## cubic HfIr₃(110) deposited on cubic CaF₂(111)
ML-r2SCAN+rVV10 with HSE06 band edges results
remark: this method failed a lab check
electron barrier: 3.1 eV

## I4/mcm Ta2B(001) on I4/mmm Bi2O2Te(112)
ML-r2SCAN+rVV10 with HSE06 band edges results
remark: this method failed a lab check
electron barrier: -0.6 eV

## cubic PrPt₂(110) deposited on orthorhombic YCuS₂(100)
ML-r2SCAN+rVV10 with HSE06 band edges results
remark: this method failed a lab check; 4f levels left out
electron barrier: 0.9 eV

## cubic GdSb(100) deposited on cubic Lu₂O₃(110)
ML-r2SCAN+rVV10 with HSE06 band edges results
remark: this method failed a lab check; 4f levels left out
electron barrier: 1.9 eV

## tetragonal BaNb₄O₆(100) deposited on orthorhombic Zn₂SnO₄(010) [spinel (110)]
ML-r2SCAN+rVV10 with HSE06 band edges results
remark: this method failed a lab check
electron barrier: 0.1 eV

## tetragonal In(110) deposited on cubic BAs(110)
ML-r2SCAN+rVV10 with HSE06 band edges results
remark: this method failed a lab check
electron barrier: 1.5 eV

## hexagonal Ti(0001) deposited on trigonal SrMg₂Bi₂(0001)
ML-r2SCAN+rVV10 with HSE06 band edges results
remark: this method failed a lab check
electron barrier: 0.2 eV

## cubic VN(100) deposited on hexagonal AgAlO₂(101̄0)
ML-r2SCAN+rVV10 with HSE06 band edges results
remark: this method failed a lab check
electron barrier: 0.4 eV